Estimates, from a fitted model

compound | ML-estimated Debye temperature [K]
CuIr2Te3.96S0.04: 161
DyPt2Pb: 198
Zr0.95Hf0.05S2: 271
Li2SiPd3: 270
Ba0.02CuGe3Sr0.98: 309
Sn0.1Te0.09Pb0.9Se0.91: 177
HfRhSb: 297
PtSi2: 361